Estimated by a model fitted to DFT

tetragonal NbGa3(101)/hexagonal La(0001) interface / ML-estimated r2SCAN+rVV10 / work of separation W_sep: 2.9 J m-2
hexagonal Sr(0001)/cubic InP(111)B interface / ML-estimated r2SCAN+rVV10 (remark: this method failed a lab check: work of separation) / work of separation W_sep: 2.2 J m-2
Zn(0001) on ZnAl2O4(001) (spinel structure) / ML-estimated r2SCAN+rVV10 (remark: this method failed a lab check: a work of adhesion's change between two substrates) / work of separation W_sep: 0.5 J m-2
cubic TaIr3(111)/tetragonal SrCu2O2(100) interface / ML-estimated r2SCAN+rVV10 (remark: this method failed a lab check: work of separation) / work of separation W_sep: 2.2 J m-2